These calculated values have been blurred a little, so none is exact

[approximate HSE06] crystalline InGaZnO4, with Ga and Zn ordered in rows, F on the O site next to a Li_Zn substitution: binding energy with the Fermi level at mid-gap = 0.63 eV
[approximate HSE06] hexagonal La2O3, vacancy of O next to a vacancy of O: binding energy (positive if they attract) (v_O(-2) + v_O(-2) → v_O–v_O(-4)) = -0.36 eV
[approximate HSE06] m-HfO2, Ba on Hf's site next to Mg on Hf's site (remark: the host may rearrange around Ba_Hf–Mg_Hf(0); the host may rearrange around Ba_Hf(0)): binding energy (positive if they attract) (Ba_Hf(0) + Mg_Hf(0) → Ba_Hf–Mg_Hf(0)) = 1.5 eV
[approximate HSE06] bixbyite In2O3, interstitial H paired with an extra H atom between lattice sites at nearest-neighbour distance: binding energy for all-neutral constituents = -0.17 eV
[approximate HSE06] zinc-blende AlAs, extra H atom between lattice sites next to an interstitial H atom: neutral-state association energy = 3.29 eV
[approximate HSE06] cuprite Cu2O, interstitial H and Mg at a site normally held by Cu side by side (remark: the host may rearrange around Mg_Cu–H_i(0)): neutral binding energy = 1.49 eV
[approximate HSE06] 3C-SiC, vacant Si site beside an O_C substitution (remark: v_Si(+1) can rearrange into a lower defect; v_Si can rearrange into a lower defect): binding energy for E_F pinned at the valence band's top = 1.97 eV
[approximate HSE06] HfZrO4 (space group Pc), nearest-neighbour pair of a single N atom replacing O and the C-on-O substitution, an ordered alloy (remark: the host may rearrange around C_O(+4); a level of C_O–N_O may be missing): binding energy (positive if they attract) (Fermi level at mid-gap) = 2.64 eV
[approximate HSE06] zinc-blende GaAs, S at an As site next to Zn in place of one Ga atom: binding energy, neutral complex from neutral partners = 2.06 eV
[approximate HSE06] monoclinic ZrO2, La_Zr substitutional defect as a nearest neighbour of a vacancy left by a missing O atom: complex binding energy, La_Zr(-1) + v_O(+2) → La_Zr–v_O(+1) = 1.36 eV
[approximate HSE06] α-SnO, V_O vacancy beside an In atom occupying a Sn site: stabilization energy of the pair in In_Sn(-1) + v_O(0) → In_Sn–v_O(-1) = 0.59 eV
[approximate HSE06] theta-Al2O3, Ga_Al-Mg_Al pair: binding energy of the neutral pair = -0.42 eV
[approximate HSE06] bulk 2H-MoS2, nearest-neighbour pair of F at a site normally held by S and the Nb-on-Mo substitution: fixed-charge binding energy (q = -1) = 0.12 eV
[approximate HSE06] wurtzite GaN (space group P63mc), P-on-N substitution as a nearest neighbour of one Sc atom in place of a host Ga atom (remark: P_N–Sc_Ga(+6) can rearrange into a lower defect; P_N–Sc_Ga(+6) may not be converged): binding energy of the pair in charge state +6 = 0.32 eV
[approximate HSE06] diamond cubic Si (space group Fd-3m), N on the Si sublattice paired with Ga at a site normally held by Si at nearest-neighbour distance: binding energy (positive if they attract) (between neutral defects) = 2.11 eV
[approximate HSE06] zinc-blende SiGe, Ge vacancy and a single C atom replacing Si side by side, an ordered alloy (remark: C_Si–v_Ge(0) can rearrange into a lower defect; C_Si(0) can rearrange into a lower defect; v_Ge(0) can rearrange into a lower defect): pair binding energy (C_Si(0) + v_Ge(0) → C_Si–v_Ge(0)) = 0.27 eV
[approximate HSE06] bulk 2H-WSe2, substitutional P on the Se site immediately neighbouring P occupying one Se site (remark: P_Se–P_Se(0) has its parts in two layers): binding energy for P_Se(0) + P_Se(0) → P_Se–P_Se(0) = 0.19 eV
[approximate HSE06] alpha-quartz SiO2 (space group P3221), N at a site normally held by O immediately neighbouring Na at an interstitial site: complex binding energy with E_F at mid-gap = 1.5 eV
[approximate HSE06] beta-Ga2O3 (space group C2/m), empty O lattice site next to N at a site normally held by O: defect-pair binding energy for N_O(+1) + v_O(+2) → N_O–v_O(+3) = -0.64 eV
[approximate HSE06] hafnon, HfSiO4, substitutional Al on the Si site directly beside substitutional Ti on the Hf site: defect-pair binding energy for Al_Si(-1) + Ti_Hf(-2) → Al_Si–Ti_Hf(-3) = -0.6 eV
[approximate HSE06] ZB InP, C occupying one P site with the Mg_In substitutional defect as its nearest neighbour: Fermi-level-dependent binding energy at the conduction band's bottom = -0.24 eV
[approximate HSE06] rhombohedral LaAlO3 (space group R-3c), vacancy left by a missing Al atom and F occupying one O site on neighbouring sites (remark: the host may rearrange around F_O–v_Al(+1)): energy gain upon F_O(+1) + v_Al(0) → F_O–v_Al(+1) = 0.74 eV
[approximate HSE06] h-BN (space group P63/mmc), Mg replacing a B atom beside C at a B site: binding energy (Fermi level at the valence band's top) = -0.46 eV
[approximate HSE06] α-Ge, one S atom in place of a host Ge atom next to substitutional Sn on the Ge site: fixed-charge binding energy for S_Ge(+2) + Sn_Ge(0) → S_Ge–Sn_Ge(+2) = 0.4 eV